Crystal; Symmetry; Case; Theory; Remark; Result
Cs(NH3)2NH2; C2221; -; ML-r2SCAN+rVV10; -; electron band mass 0.47 m_0
a-SiO2/a-HfO2 interface with GaO_x interlayer (Ga dose 3.6×10¹⁴ cm⁻²); -; -; ML-r2SCAN; "a learned potential made the glass; this method failed a lab check; the HfO2 is largely crystalline"; shift in threshold voltage 0.134 V
lanthanum aluminate/barium titanate heterostructure, coherently strained to (001)-oriented LaAl0.75Ga0.25O3; -; -; an ML model of a dielectric-dependent hybrid with spin–orbit coupling; this method failed a lab check; Ec(BaTiO3) - Ec(LaAlO3) -2.09 eV
(011)-oriented As6 K1 Na1 Si3 Sn1 surface; #15; from the bulk band edges; ML-HSE06; -; E_vac − E_VBM 4.37 eV
Pt3Os on amorphous HfO2; -; -; ML-r2SCAN; a learned potential made the glass; unrelaxed interfacial separation energy per unit area 1.60 J/m²
Fe2ZnGeO4; P2/c; (001) surface; ML-r2SCAN; -; E_vac − E_VBM 4.15 eV
rhombohedral germanium telluride (11-20) covered by indium monoselenide (0001) (P-6m2); -; -; ML-r2SCAN+rVV10; this method failed a lab check; interface separation energy 0.25 J/m²
Fe2 Na3 O12 P3 Sr1; #115; -; ML-r2SCAN+U, with HSE06's ε∞; -; ε(0) 10.4
Hf2 O6 Ti1; #136; -; ML-HSE06; -; ε(0) 46.2
(10-10)-oriented Be1 Co1 Nd3 S7 surface; #173; from the bulk band edges; ML-r2SCAN; 4f levels left out; E_vac − E_VBM 4.79 eV
B2 Ba1 Co2; #139; -; ML-r2SCAN; -; average linear thermal expansion coefficient at room temperature 8.8 ppm/K
tantalum(110) on top of magnesium gallate (001) (spinel structure); -; -; ML-r2SCAN+rVV10 with HSE06 band edges; -; Schottky barrier to the conduction band 0.85 eV